These calculated values have been blurred a little, so none is exact.

This section concerns Sc on Ga's site next to interstitial F in wurtzite GaN (P63mc) (remark: Sc_Ga–F_i(+1) can rearrange into a lower defect; Sc_Ga–F_i can rearrange into a lower defect; the host may rearrange around Sc_Ga–F_i(+1)), whose metastable (0/1+) level relative to the valence band maximum in approximate HSE06 hybrid DFT is 0.9 eV.
If approximate r²SCAN+rVV10 with HSE06 band edges is used for GaS on In2Se3-oct, the resulting CBM of GaS relative to In2Se3-oct is about 1.7 eV.
Result for S migration by the interstitial mechanism in YF3 (Pnma, orthorhombic, charge -2), approximate r2SCAN meta-GGA level, E_mig within the (1 0 0) plane: about 1.28 eV.
At the approximate PBE0 level, the (1-/0) level relative to the valence band maximum for Mg on Zn's site next to Zn on Ga's site in InGaZnO4 (P2/m, an ordered alloy) is about 0.64 eV.
The approximate r²SCAN with HSE06 band edges number for the Schottky barrier to the valence band of Ta3B4 on Ge(001) (remark: this method failed its lab check) is -0.18 eV.
Result for TaRu on GaAs(001) (remark: this method failed its lab check), approximate r²SCAN with HSE06 band edges level, Schottky barrier to the conduction band: 0.23 eV.
The approximate r2SCAN meta-GGA result for the ΔE_seg per defect of a (10-12) GB in ruthenium decorated with C in void 2, in a supercell 2 times the size of the base cell is about -1.1 eV.
The approximate HSE06 hybrid DFT functional places the metastable (0/1+) level's depth below the conduction band minimum for Sn_In–V_In in bixbyite diindium trioxide (Ia-3) (remark: the host may rearrange around Sn_In–v_In(+1)) at about 1.0 eV.
With approximate r²SCAN+rVV10 with HSE06 band edges, the CBM of Rb2O relative to GaSb for a Rb2O(100)/GaSb(110) stack is about 1.99 eV.
Approximate HSE06 hybrid DFT predicts the metastable (2-/1-) level relative to the valence band maximum for C on O's site next to Ca on Ga's site in β-Ga2O3 (C2/m) to be about 2.8 eV.
Method: approximate r2SCAN meta-GGA; property: minimum computed energy of the pair at 3.96 Å relative to the pair at its shortest separation (total charge +3); structure: Cl_O–V_O in sapphire (aluminum(III) oxide); value: 0.16 eV.
With the approximate r²SCAN+rVV10 with HSE06 band edges functional, the VBM of WSi2N4 relative to YOI for 1L-YOI/1L-WSi2N4 (remark: this method failed a lab check: barrier for holes) works out to about 1.27 eV.
[approximate r2SCAN meta-GGA] The work per unit area to separate the interface without relaxation for crystalline Al3Ti on amorphous Al2O3 (remark: a learned potential made the glass) is about 1.96 J/m².
